Surrogate-model predictions

zinc-blende InP (F-43m), interstitial vanadium diffusion, q=+2 by surrogate r²SCAN => migration barrier 1.36 eV
SiO2 (P3221), interstitially diffusing Zr, q = 0, α-quartz by ML-r2SCAN => long-range migration barrier 1.25 eV
CdTe, C(i)^0, zinc-blende by estimated r2SCAN => migration energy 0.73 eV
Sc2O3 (Ia-3), Co migration by the interstitial mechanism, bixbyite, charge +2 by ML-HSE06 => long-range migration barrier 1.46 eV
rock-salt TiC, Te(C) diffusing via V(C) by ML-r2SCAN => kinetic barrier to long-range diffusion 5.91 eV
ZnO, K_Zn with a neighbouring V_Zn with charge -3, wurtzite by ML-estimated r2SCAN => migration barrier 1.47 eV
zinc-blende GaSb, mobile interstitial Ru with charge 0 by estimated HSE06 => diffusion barrier 0.79 eV
tetragonal ZrO2, interstitially diffusing Cr carrying total charge +3 by ML-estimated r2SCAN => long-range migration barrier 2.01 eV
InGaZnO4, interstitially diffusing P [+1], ordered crystalline by ML-estimated r2SCAN => kinetic barrier to long-range diffusion 1.19 eV
HfO2 (P21/c), Te_O bound to a nearest-neighbour O vacancy with charge -2, monoclinic by ML-predicted r2SCAN => long-range migration barrier 3.66 eV
SiC, W substituting Si and migrating via a Si vacancy carrying total charge -2, 4H by ML-predicted r2SCAN => migration energy 3.8 eV
AlN, interstitial Hf atom [+2], wurtzite by estimated r2SCAN => long-range migration barrier 2.01 eV